Estimated by a model fitted to DFT

- monoclinic ZrO2, substitutional chlorine impurity at the oxygen site next to the chromium interstitial: ML-estimated HSE06 (remark: shallow levels aren't counted) (+4/+3) level relative to the valence band maximum 1.72 eV
- AlN, diffusion of interstitial vanadium, charge state +3: ML-r2SCAN migration barrier 1.95 eV
- Si, substitutional chlorine next to the chromium interstitial: surrogate HSE06 binding energy of the complex for (Cl_Si–Cr_i) (q = +1) from Cl_Si (q = 0) + Cr_i (q = +1) (energy released on pairing) 1.47 eV
- β-Ga2O3 [C2/m], Ca on Ga's site next to Cu on Ga's site: ML-HSE06 (remark: shallow levels aren't counted) (−2/−3) level relative to the valence band maximum 3.32 eV
- InGaZnO4 [P2/m], substitutional rhenium impurity at the indium site next to a substitutional tungsten impurity at the zinc site, long-range-ordered alloy: surrogate HSE06 binding energy of the complex for (Re_In–W_Zn) (q = +6) from Re_In (q = +3) + W_Zn (q = +3) (energy released on pairing) -2 eV
- ZnO, substitutional tellurium impurity at the oxygen site next to the iron interstitial: ML-predicted HSE06 (remark: shallow levels aren't counted) (+3/+2) level relative to the valence band maximum 0.21 eV
- HfSiO4 [I4_1/amd], substitutional manganese impurity at the hafnium site next to the hydrogen interstitial: estimated HSE06 (remark: shallow levels aren't counted) (−3/−4) level relative to the valence band maximum 7.05 eV
- MgO, diffusion of interstitial cobalt, charge state +3: ML-estimated HSE06 migration barrier 0.92 eV
- zinc-blende GaP [F-43m], F on P's site next to Sr on Ga's site: ML-estimated HSE06 binding energy of the complex for (F_P–Sr_Ga) (q = +1) from F_P (q = +2) + Sr_Ga (q = -1) (energy released on pairing) 2.18 eV
- bixbyite In2O3 [Ia-3], substitutional boron impurity at the indium site next to a substitutional gallium impurity at the indium site: surrogate HSE06 (remark: shallow levels aren't counted) (+1/0) level relative to the valence band maximum 0.83 eV
- monoclinic HfO2 [P21/c], interstitial Cu next to interstitial N: ML-estimated HSE06 (remark: shallow levels aren't counted) (+2/+1) level relative to the valence band maximum 2.17 eV
- ZnS [F-43m], Ti migration by the interstitial mechanism, zinc-blende, charge +2: estimated HSE06 migration barrier 1.17 eV
- 4H-SiC [P63mc], Mg on C's site next to interstitial Cu: surrogate HSE06 binding energy of the complex for (Mg_C–Cu_i) (q = +1) from Mg_C (q = 0) + Cu_i (q = +1) (energy released on pairing) 1.18 eV
- CdTe, diffusion of interstitial boron, charge state -1: estimated r2SCAN migration barrier 0.77 eV
- ordered Hf0.5Zr0.5O2 [Pc], substitutional zinc impurity at the zirconium site next to the copper interstitial, long-range-ordered alloy: surrogate HSE06 (remark: shallow levels aren't counted) (+1/0) level relative to the valence band maximum 1.08 eV
- wurtzite BeO [P6_3mc], substitutional carbon impurity at the beryllium site next to the hydrogen interstitial: ML-HSE06 (remark: shallow levels aren't counted) (−1/−3) level relative to the valence band maximum 7.79 eV
- rutile (TiO2), substitutional lithium impurity at the titanium site next to a substitutional selenium impurity at the oxygen site: ML-predicted HSE06 (remark: shallow levels aren't counted) (−1/−3) level relative to the valence band maximum 1.53 eV
- MoS2 [P6_3/mmc], diffusion of interstitial yttrium, bulk 2H, charge state +1: ML-predicted HSE06 migration barrier 1.5 eV
- Cu2O [Pn-3m], Si on Cu's site next to interstitial N: ML-HSE06 binding energy of the complex for (Si_Cu–N_i) (q = +1) from Si_Cu (q = +1) + N_i (q = 0) (energy released on pairing) 0.83 eV
- sinoite (Si2N2O), substitutional aluminum impurity at the silicon site next to a substitutional tantalum impurity at the silicon site: estimated HSE06 (remark: shallow levels aren't counted) (−1/−2) level relative to the valence band maximum 5.44 eV
- alpha-quartz SiO2, substitutional iron impurity at the silicon site next to a substitutional lithium impurity at the silicon site: estimated HSE06 (remark: shallow levels aren't counted) (−1/−2) level relative to the valence band maximum 3.55 eV
- diamond (C), substitutional boron next to the nickel interstitial: ML-HSE06 binding energy of the complex for (B_C–Ni_i) (q = 0) from B_C (q = -1) + Ni_i (q = +1) (energy released on pairing) 1.58 eV
- cubic Y2O3, substitutional silicon impurity at the yttrium site next to the carbon interstitial: ML-predicted HSE06 (remark: shallow levels aren't counted) (+5/+3) level's depth below the conduction band minimum 3.85 eV
- GaN, substitutional chlorine impurity at the nitrogen site next to a nitrogen interstitial: ML-HSE06 binding energy of the complex for neutral defects (energy released on pairing) 1.92 eV